Neural-network predictions for possibly hypothetical materials:

formula & space group & system & theory & energy to exchange two nearby atoms [eV] \\
\hline
NiRh$_{12}$Ag$_3$ & P4/mmm & interchange of one Ag atom and one Rh atom, charge: 0 & ML-DFT-r2SCAN & -0.26 \\
LaPrScPb & F$\bar{4}$3m & interchange of one Sc atom and one Pb atom, charge: 0 & ML-DFT-r2SCAN & 0.53 \\
TaReFe & P$\bar{6}$2m & interchange of one Ta atom and one Re atom, charge: 0 & ML-DFT-r2SCAN & 0.62 \\
Hf$_5$NbS$_8$ & Pm & interchange of one Hf atom and one Nb atom, charge: 0 & ML-DFT-r2SCAN & 0.09 \\
Ta$_6$B$_4$C$_5$ & C2/m & interchange of one Ta atom and one C atom, charge: 0 & ML-DFT-r2SCAN & 7.80 \\
La$_4$ZrAlNi$_2$Pd$_2$ & R$\bar{3}$m & interchange of one Al atom and one Pd atom, charge: 0 & ML-DFT-r2SCAN & 0.54 \\
Bi$_2$ZrO$_5$ & Cmc2$_1$ & interchange of one Bi atom and one Zr atom, charge: 0 & ML-DFT-r2SCAN & 1.19 \\
Fe$_5$B$_2$Ge & I4/mcm & interchange of one B atom and one Fe atom, charge: 0 & ML-DFT-r2SCAN & 2.91 \\
ordered Ni$_2$Ge$_{0.5}$Si$_{0.5}$ & Pnma & interchange of one Ge atom and one Ni atom, charge: 0 & ML-DFT-r2SCAN & 2.14 \\
ZrMo$_2$C$_3$ & P6$_3$/mmc & interchange of one Zr atom and one Mo atom, charge: 0 & ML-DFT-r2SCAN & 2.06 \\
Cu2PtCr2S6 & C2/m & Cr and Pt on each other's sites, charge: 0 & ML-DFT-r2SCAN & 0.09 \\
Ba$_3$ZnSb$_2$O$_9$ & P6$_3$/mmc & interchange of one Sb atom and one Zn atom, charge: 0 & ML-DFT-r2SCAN & 1.66 \\
NbSb$_3$O$_7$ & P$\bar{1}$ & interchange of one Nb atom and one Sb atom, charge: 0 & ML-DFT-r2SCAN & 2.51 \\
HoZrAl$_4$ & F$\bar{4}$3m & interchange of one Al atom and one Ho atom, charge: 0 & ML-DFT-r2SCAN & 2.81 \\
AgPtGaO4 & Imma & Ga and Pt on each other's sites, charge: 0 & ML-DFT-r2SCAN & 0.32 \\
Sc2W2O9 & P-1 & Sc and W on each other's sites, charge: 0 & ML-DFT-r2SCAN & 2.35 \\
LiMgGaP$_2$ & Fdd2 & interchange of one Li atom and one Mg atom, charge: 0 & ML-DFT-r2SCAN & 0.50 \\
Mn$_2$Pd$_2$Pb & P4/mbm & interchange of one Pb atom and one Pd atom, charge: 0 & ML-DFT-r2SCAN & 1.10 \\
ScMoMg & Imma & interchange of one Mg atom and one Mo atom, charge: 0 & ML-DFT-r2SCAN & 0.81 \\
MgRu$_2$As$_2$ & I4/mmm & interchange of one As atom and one Ru atom, charge: 0 & ML-DFT-r2SCAN & 3.38 \\
LaRh$_2$Ge$_2$ & I4/mmm & interchange of one Ge atom and one Rh atom, charge: 0 & ML-DFT-r2SCAN & 2.63 \\
Zr$_6$NbCo$_{12}$ & Ama2 & interchange of one Nb atom and one Co atom, charge: 0 & ML-DFT-r2SCAN & 0.69 \\
Ba$_4$Zn$_2$Al$_3$ & C2/m & interchange of one Al atom and one Ba atom, charge: 0 & ML-DFT-r2SCAN & 1.90 \\
YNi$_3$As$_2$Ru$_3$ & P6$_3$/mmc & interchange of one Ni atom and one Y atom, charge: 0 & ML-DFT-r2SCAN & 3.20 \\